Estimated by a model fitted to DFT

[ML-r²SCAN+rVV10] Fm-3m Cu(100) on Im-3m Ta(100): separation work = 3.8 J/m²
[ML-r²SCAN+rVV10] Pm-3m HoRh(110) on Pm-3m Ni3Ge(100): separation work = 3.86 J/m²
[ML-r²SCAN+rVV10] Ni(111) [Fm-3m]/TiSb2(101) [I4/mcm] junction: separation work = 3.04 J/m²
[ML-r²SCAN+rVV10] PtTe2(0001) [P-3m1]/YSi2(11-20) [P6/mmm] junction: separation work = 0.77 J/m²
[ML-r²SCAN+rVV10] Nb3B2(100) [P4/mbm]/PtSe2(0001) [P-3m1] junction: separation work = 1.96 J/m²
[ML-r²SCAN+rVV10] BaAg5(0001) [P6/mmm]/NaBiO3(0001) [R-3] junction (remark: this method failed a lab check: work of separation): separation work = 2.24 J/m²
[ML-r²SCAN+rVV10] I-42d SiO2(110) on R-3m BaGeF6(10-10): separation work = 1.3 J/m²
[ML-r²SCAN+rVV10] Sr2B2O5(100) [P21/c]/AlP(110) [F-43m] junction: separation work = 0.83 J/m²
[ML-r²SCAN+rVV10] Zr5Si3(10-11) [P63/mcm]/La(111) [Fm-3m] junction: separation work = 2.48 J/m²
[ML-r²SCAN+rVV10] Cr2AlC(10-10) [P63/mmc]/Pr(0001) [P63/mmc] junction: separation work = 2.53 J/m²
[ML-r²SCAN+rVV10] Fm-3m Pb(100) on Fd-3m HfMo2(100): separation work = 2.82 J/m²
[ML-r²SCAN+rVV10] NiSb(10-10) [P63/mmc]/BaCu2O2(100) [I41/amd] junction (remark: this method failed a lab check: work of separation): separation work = 0.87 J/m²
[ML-r²SCAN+rVV10] PtSn2(110) [Fm-3m]/AgInSe2(101) [I-42d] junction (remark: this method failed a lab check: work of separation): separation work = 0.74 J/m²
[ML-r²SCAN+rVV10] Pd3B(001) [Pnma]/BaSiN2(010) [Cmce] junction (remark: this method failed a lab check: work of separation): separation work = 1.05 J/m²
[ML-r²SCAN+rVV10] CoGe(001) [C2/m]/LaSF(001) [P4/nmm] junction (remark: this method failed a lab check: work of separation): separation work = 1.58 J/m²
[ML-r²SCAN+rVV10] Fm-3m Cu(100) on P-3m1 La2O2Se(01-11) (remark: this method failed a lab check: work of separation): separation work = 1.13 J/m²
[ML-r²SCAN+rVV10] Ti3Al(0001) [P63/mmc]/Tc(0001) [P63/mmc] junction: separation work = 5.08 J/m²
[ML-r²SCAN+rVV10] Sc5Si3(0001) [P63/mcm]/Co2FeAl(111) [Fm-3m] junction: separation work = 3.92 J/m²
[ML-r²SCAN+rVV10] Pmmn RuB2(110) on F-43m GaN(110) (remark: this method failed a lab check: work of separation): separation work = 2.76 J/m²
[ML-r²SCAN+rVV10] Na(100) [Im-3m]/BaNbO3(111) [Pm-3m] junction: separation work = 0.86 J/m²
[ML-r²SCAN+rVV10] Pd(111) [Fm-3m]/YB4(100) [P4/mbm] junction: separation work = 3.6 J/m²
[ML-r²SCAN+rVV10] Y2C3(110) [I-43d]/Ag2SeO4(011) [Fddd] junction (remark: this method failed a lab check: work of separation): separation work = 3.28 J/m²
[ML-r²SCAN+rVV10] P-3m1 SrMg2Bi2(0001) on P63/mmc K3Sb(0001): separation work = 0.61 J/m²
[ML-r²SCAN+rVV10] BaF2(111) [Fm-3m]/BiOF(001) [P4/nmm] junction: separation work = 0.56 J/m²
[ML-r²SCAN+rVV10] Co2MnGe(110) [Fm-3m]/InGaP2(112) [P-4m2] [zincblende (110)] junction (remark: this method failed a lab check: work of separation): separation work = 2.32 J/m²
[ML-r²SCAN+rVV10] CoSi2(111) [Fm-3m]/Al(100) [Fm-3m] junction: separation work = 2.21 J/m²
[ML-r²SCAN+rVV10] Ir3Ge7(110) [Im-3m]/BaSnO3(100) [Pm-3m] junction (remark: this method failed a lab check: work of separation): separation work = 1.43 J/m²
[ML-r²SCAN+rVV10] P63/mmc NbSe2(0001) on Fddd TiSi2(111): separation work = 0.76 J/m²
[ML-r²SCAN+rVV10] I-43d Sc4C3(100) on P-3m1 CaMg2As2(0001): separation work = 1.29 J/m²
[ML-r²SCAN+rVV10] P63/mmc SrCuAs(0001) on Fm-3m PbS(100): separation work = 0.7 J/m²
[ML-r²SCAN+rVV10] Ir(111) coating on TiO2-ended SrTiO3(001) (remark: this method failed a lab check: a work of adhesion's change between two substrates): ideal work of separation (W_sep) = 1.5 J/m²
[ML-r²SCAN+rVV10] P42/nmc HfO2(100) on P3121 Se(10-10): separation work = 0.44 J/m²